Estimates, from a fitted model

ML-estimated zero-frequency dielectric constant
Sr₃Nb₂ZnO₉ (strontium niobium zinc oxide): 45.6
Rb2PrZrP3O12: 9.4
PbHf0.98Te0.02O3: 108
Sr₃MnV₂O₉ (strontium manganese vanadium oxide): 14.9
CsCeS₂O₈: 7.8
KNdTa₂O₇ (potassium neodymium tantalum oxide): 41.4
Ca₄YSm₃Se₁₀ (calcium yttrium samarium selenide) [Cm]: 16.0
CaSiCd₀.₁Pb₀.₉O₄ [P2₁2₁2₁]: 20.0
K₂Sm₃PO₈: 14.2
Gd₂Ti₂Nb₂HgO₁₃: 38.6
Tm₂Te₄SeO₁₄: 15.6
La4VFO8: 18.3
PrMg₄Fe₃O₁₀ (praseodymium magnesium iron oxide): 15.9
Ti₂ZnPbO₆ (titanium zinc lead oxide) [P4mm]: 106
CsBr₀.₉Cl₀.₁: 6.6
La2Ti2SiS9: 20.6